Y4AsTe2S in P2/m, (011) surface by ML-r²SCAN+rVV10 → workfunction 3.6 eV
film of cubic CdS (110) on MgPd (111) by ML-r²SCAN+rVV10 (remark: this method failed a lab check) → ideal work of separation (W_sep) 1.5 J/m^2
amorphous Ga₀.₈₂Ge₀.₁₈O₁.₅₉ by ML-r²SCAN+rVV10 (remark: a learned potential made the glass) → ρ 5.1 g/cm³
GdO₂₄Y₁₅ in C2, no. 5, (101) face, from the bulk band edges by ML-HSE06 hybrid DFT → E_vac − E_VBM 6.7 eV
Al₀.₁₈₇₅In₀.₈₁₂₅As/In₀.₂₅Al₀.₇₅As₀.₂₅Sb₀.₇₅ heterostructure on InAs₀.₄₃₇₅P₀.₅₆₂₅(001) by ML-HSE06+SOC (remark: this method failed a lab check) → VBM of In₀.₈₁₂₅Al₀.₁₈₇₅As relative to In₀.₂₅Al₀.₇₅As₀.₂₅Sb₀.₇₅ -0.4 eV
AgBi₄F₁₃ in I-4, no. 82, La_Ag, at the allowed chemical potentials that minimize its formation energy by ML-r²SCAN with HSE06 band edges (remark: further charges may be stable) → defect formation enthalpy with the Fermi energy at midgap 1.7 eV
amorphous Al₀.₈₂Ti₀.₁₃Si₀.₀₅O₁.₅₉ by ML-r2SCAN meta-GGA (remark: a learned potential made the glass) → static dielectric constant ε0 10
Rb11In4As10 in P-1, S on As's site by ML-r²SCAN+rVV10 with HSE06 band edges (remark: further charges may be stable) → charge-state transition level (1+/0) referenced to the VBM 0.7 eV
Ag₃In/GaN (000-1) metal-semiconductor junction by ML-r2SCAN meta-GGA → interfacial energy 1.3 J/m^2
O₆PoTi₂ in P-1, no. 2, at a temperature of 300 K by ML-r2SCAN meta-GGA → isotopically pure lattice thermal conductivity 2.9 W/(m·K)
amorphous tungsten silicon magnesium oxide (Si/(W+Si+Mg) = 0.35, Mg/(W+Si+Mg) = 0.14) by an ML model of a learned potential → ρ 3.9 g/cm³
Al₂HLa₃O₈ in Pnma, no. 62, (011) face, from the bulk band edges by ML-HSE06 hybrid DFT → E_vac − E_VBM 6.2 eV